- monoclinic La24ZnGd7O48 (No. 8): ML-HSE06 estimated band gap 0.62 eV
- tetragonal Sr8As5I (No. 82): ML-r2SCAN+rVV10 electron effective mass 0.51 m_0
- bcc wolfram, dilute Ga impurity: ML-r2SCAN enthalpy of dissolution of the solute from its elemental form 0.75 eV
- a-Al2O3 with a Co3Nb overlayer: ML-r2SCAN (remark: a learned potential made the glass) work of adhesion Wad for rigid separation 2.09 J m-2
- junction between In0.3125Al0.6875N and In0.125Al0.75Ga0.125N (substrate: AlN(0001)): ML-HSE06+SOC (remark: this method failed a lab check) valence band offset (In0.3125Al0.6875N relative to In0.125Al0.75Ga0.125N) 0.42 eV
- amorphous 55.4SiO2-35.9SrO-8.7Al2O3 (mol%): an ML model of a learned potential density (d) 3.17 g/cm³
- rhombohedral Sc5Ti3N8 (No. 166): ML-r2SCAN (remark: without LO-TO splitting) ω_max(Γ) 647 1/cm
- CsNdZnSe3 (Cmcm): ML-r2SCAN average lattice thermal conductivity κL at 300 K without isotope scattering (Boltzmann transport equation, r2SCAN) 1.08 W m-1 K-1
- Ga2AsP(110)/ReSi interface: ML-r2SCAN interfacial energy σ 1.54 J m-2
- orthorhombic CaCo2AuGe2 (No. 63): ML-r2SCAN formation energy -0.32 eV atom⁻¹
- F-43m CdTe(110) on I-42d CuGaS2(110), fit 3: ML-r2SCAN+rVV10 with HSE06 band edges valence band offset (CdTe relative to CuGaS2) 0.07 eV
- a-Ba0.62Al0.21Y0.17O1.053N0.092: ML-r2SCAN with HSE06's shift (remark: a learned potential made the glass; this method failed a lab check) estimated optical band gap Eg from the Tauc plot 3.36 eV
- tetragonal GaAl3Sb4 (No. 121): ML-r2SCAN electronic dielectric constant 11.2
- tetragonal MgGaCl4 (No. 82): ML-r2SCAN+rVV10 (remark: without LO-TO splitting) ω_max(Γ) 385 1/cm
- SbSeBr (R3m), neutral Sb vacancy, Sb-rich: ML-r2SCAN+rVV10 defect formation energy 2.02 eV
- Cd2SeTe(001)/PdTe interface: ML-r2SCAN interfacial energy σ 0.60 J m-2
- triclinic ZnCoO(PO4) (No. 2): ML-r2SCAN+U formation energy -1.89 eV atom⁻¹
- TlPS4 (I-4), Tl vacancy: ML-r2SCAN+rVV10 with HSE06 band edges (remark: further charges may be stable) acceptor level (-1/0) above Ev 0.82 eV
- Al4GeO8 (C2/m), Al on Ge's site, in the growth that favours it most: ML-r2SCAN with HSE06 band edges (remark: further charges may be stable) defect formation energy E^f for a mid-gap Fermi level -0.13 eV
- β-Ga2O3(100)/CoGa interface: ML-r2SCAN interfacial energy σ 1.33 J m-2
- tetragonal NaN4(107) (No. 141): ML-r2SCAN vacuum work function 3.59 eV
- cubic CoGa(110)/tetragonal Pr2O2Te(103): ML-r2SCAN+rVV10 with HSE06 band edges (remark: this method failed a lab check; 4f levels left out) Schottky barrier height for electrons 1.22 eV
- monoclinic KCr5Se8 (No. 12): ML-r2SCAN electron effective mass 1.58 m_0
- Ba3Al4O9 (P-1), Sc on Al's site: ML-HSE06 (remark: further charges may be stable) donor level (0/+1) above Ev 0.70 eV